In place of calculations or measurements, all entries below give a machine-learned model's estimate of what the named method would yield. Some random noise has been added.

Turning to a complex of the Mn-on-Ge substitution and C at a site normally held by Ge at nearest-neighbour separation in germanium (remark: all defects neutral), the ML-estimated HSE06 pairwise binding energy amounts to about 0.6 eV.
System: Ge containing one Zn atom in an interstitial position attached to a dopant-vacancy complex of composition S3V; functional: ML-estimated HSE06; attachment energy (one extra neutral interstitial joining a neutral cluster, positive if bound): about 2.78 eV.
Property: neutral binding energy (referenced to the two isolated neutral defects, positive if pairing is favoured); system: silicon containing the Pd_i defect and Co at an interstitial site as nearest neighbours; ML-estimated HSE06 value: about 1.0 eV.
Evaluating the neutral complex binding energy for Si occupying one Ge site and the Ag_i defect in adjacent positions in the germanium lattice with ML-estimated HSE06 gives about -0.06 eV.
The entry for Sb on the Si sublattice and the Bi_Si substitutional defect on neighbouring sites in Si (Fd-3m) records the ML-estimated HSE06 pair binding strength (energy by which the neutral pair lies below its separate neutral constituents) as about 0.4 eV.
For SiGe (F-43m) containing Cu at an interstitial site and one Hf atom in an interstitial position as nearest neighbours, the pair binding energy (neutral charge states, negative if unbound) at the ML-estimated HSE06 level of theory is 0.9 eV.
Evaluating the cumulative binding energy for the vacancy-centred NGa2V cluster in germanium (remark: all defects neutral) with ML-estimated HSE06 gives 2.74 eV.
Question: For vanadium at an interstitial site added to a vacancy whose nearest neighbours include two Al in germanium, what is the trap binding energy (last interstitial only, all species neutral, positive if trapped) in ML-estimated HSE06? Answer: 2.8 eV.
Turning to the defect in Ge (Fd-3m) made by adding the Cl_i defect to a cluster of four Ga substituted next to a vacancy, the ML-estimated HSE06 interstitial trapping energy (energy before capture minus energy after, neutral charge states throughout) amounts to 5.13 eV.
Property: attachment energy (one extra neutral interstitial joining a neutral cluster, positive if bound); system: an interstitial Ru atom held at the dopant-decorated vacancy SnV in germanium; ML-estimated HSE06 value: about 3.3 eV.
System: a defect pair in SiGe, ordered as zinc blende (the real alloy is random) with a single Na atom replacing Ge next to one Ba atom in place of a host Ge atom (remark: all defects neutral); functional: ML-estimated HSE06; pair binding energy: 2.8 eV.
The ML-estimated HSE06 value of the pairwise binding energy for P on the Ge sublattice and a single Li atom replacing Ge on neighbouring sites in SiGe, ordered as zinc blende (the real alloy is random) (remark: all defects neutral) is about 1.6 eV.
What does ML-estimated HSE06 give for the defect binding energy (pair and separate parts all uncharged, positive means bound) of a complex of the Zn_i defect and the Pd_i defect at nearest-neighbour separation in Ge (Fd-3m)? 1.1 eV.
The ML-estimated HSE06 functional places the neutral-pair binding energy for SiGe (F-43m) with Ru at a site normally held by Si sitting right next to Cu on the Ge sublattice at 0.4 eV.
For the complex formed when W at an interstitial site joins a vacancy whose nearest neighbours include one B in Si, ML-estimated HSE06 gives the trapping energy (energy released when the neutral cluster binds one more neutral interstitial) as about 4.39 eV.
With the ML-estimated HSE06 functional, the neutral binding energy (referenced to the two isolated neutral defects, positive if pairing is favoured) for Cr at an interstitial site and a single Ru atom replacing Ge in adjacent positions in the Ge (Fd-3m) lattice works out to 1.69 eV.
The ML-estimated HSE06 result for the pair stabilization energy (energy saved by combining two neutral defects into a neutral complex) of Li at a site normally held by Si with Ti on a host lattice site as its nearest neighbour in Si (Fd-3m) is 2.44 eV.
